Predictions of a model fitted to DFT for possibly hypothetical materials (not simulated directly)

## LaFeGe (Pnma), (112) surface
ML-r2SCAN results
E$_{vac}$ − E$_F$: 3.19 eV

## a-N$_{37}$Sr$_{63}$ (ρ = 2.539 g/cm³)
ML-r2SCAN results
remark: a learned potential made the glass
static dielectric constant: 15.4

## Ca3BiIrO6 (R-3c), at 300 K
ML-r2SCAN results
lattice contribution to thermal conductivity in the isotopically pure limit: 2.44 W/(m K)

## amorphous 54SiO$_2$-31TiO$_2$-14.9Sc$_2$O$_3$ (mol%)
ML-r2SCAN results
remark: a learned potential made the glass
energy of formation: -3.12 eV/atom

## amorphous SiO$_2$/HfO$_2$ stack with a layer of germanium oxide at a cation areal density of 3.6×10¹⁴ cm⁻²
ML-r2SCAN results
remark: a learned potential made the glass; this method failed a lab check; the HfO2 is largely crystalline
V$_t$ shift: -0.060 V

## CaSeO$_4$ (#88), lithium substituting for calcium
ML-r2SCAN with HSE06 band edges results
remark: further charges may be stable
E(-/0) - E$_{VBM}$: 1.45 eV

## tetragonal LaOBr(001)/tetragonal ZnSiAs$_2$(100) interface
ML-r2SCAN+rVV10 with HSE06 band edges results
ΔE$_v$ (LaOBr relative to ZnSiAs$_2$): -2.37 eV

## a-Ge$_{22}$Ga$_{12}$Se$_{58}$Te$_8$
ML-r2SCAN+rVV10 results
remark: a learned potential made the glass
modulus of elasticity in tension: 21.1 GPa